ML estimates (not simulated directly):

formula, space group, theory, remark, highest Γ-point phonon frequency [cm⁻¹]
PbTeSe3, "R3c, no. 161", ML-r2SCAN+rVV10, without LO-TO splitting, 215
NaRuO4, "I41/a, no. 88", ML-r2SCAN meta-GGA, without LO-TO splitting, 906
La2Al2BC3, "P21/m, no. 11", ML-r2SCAN meta-GGA, without LO-TO splitting, 1262
tau-Zr2Co21B6, -, ML-r2SCAN meta-GGA, without LO-TO splitting, 567
CrSi28C3, "I-43m, no. 217", ML-r2SCAN meta-GGA, without LO-TO splitting, 601
SrZnMnSe3, "Cmcm, no. 63", ML-r2SCAN meta-GGA, without LO-TO splitting, 229
Nb2O5, P4/n, ML-r2SCAN meta-GGA, without LO-TO splitting, 940
bromapatite (Ca5(PO4)3Br), -, ML-r2SCAN meta-GGA, without LO-TO splitting, 1132
YAuBi, "Pmn21, no. 31", ML-r2SCAN meta-GGA, without LO-TO splitting, 150
AgScSeS, "Cm, no. 8", ML-r2SCAN+rVV10, without LO-TO splitting, 315
SrNiSi2O6, "C2/c, no. 15", ML-r2SCAN+U, without LO-TO splitting, 1042
YH2Cl, "R-3m, no. 166", ML-r2SCAN+rVV10, without LO-TO splitting, 1248
Ba7Mg12Sn14Te2P30, "I-4, no. 82", ML-r2SCAN+rVV10, without LO-TO splitting, 381
ordered Ba0.5Sr0.5S, "P63/mmc, no. 194", ML-r2SCAN+rVV10, without LO-TO splitting, 259
Rb2Mo2O7, "Pnnm, no. 58", ML-r2SCAN+U, without LO-TO splitting, 963
BaSr2MgGe2O8, "P-3m1, no. 164", ML-r2SCAN meta-GGA, without LO-TO splitting, 864
FrInO2, "I-42d, no. 122", ML-r2SCAN meta-GGA, without LO-TO splitting, 627
Sr9Sn3N2, "P-3m1, no. 164", ML-r2SCAN meta-GGA, without LO-TO splitting, 367
ordered Cd0.25Zn0.75SnN2, "P-4, no. 81", ML-r2SCAN meta-GGA, without LO-TO splitting, 664
RbSbO2, "R-3m, no. 166", ML-r2SCAN meta-GGA, without LO-TO splitting, 641
VFe3, P63/mmc, ML-r2SCAN meta-GGA, without LO-TO splitting, 305
Li3Ga2C3, "P-3m1, no. 164", ML-r2SCAN meta-GGA, without LO-TO splitting, 1571
C12H8MgN2O4, "C2/c, no. 15", ML-r2SCAN+rVV10, without LO-TO splitting, 3391
Be3VCoPt3, "P4/nmm, no. 129", ML-r2SCAN meta-GGA, without LO-TO splitting, 531
Ir(C4H4N2)2(SeCN)2, "P21, no. 4", ML-r2SCAN+rVV10, without LO-TO splitting, 3358
Rb2TiO3, "Cmcm, no. 63", ML-r2SCAN meta-GGA, without LO-TO splitting, 802
NiTi2O2(AsO4)2, "P21/c, no. 14", ML-r2SCAN+U, without LO-TO splitting, 959
ordered Cd0.75Zn0.25S, "P-43m, no. 215", ML-HSEsol, without LO-TO splitting, 304
SrYMnTe2O, "Cmcm, no. 63", ML-r2SCAN+rVV10, without LO-TO splitting, 474
PdPS, P213, ML-r2SCAN meta-GGA, without LO-TO splitting, 450
LaFeWO6, "P-31c, no. 163", ML-r2SCAN+U, without LO-TO splitting, 798
CaLaGaHfO6, "Pc, no. 7", ML-r2SCAN meta-GGA, without LO-TO splitting, 731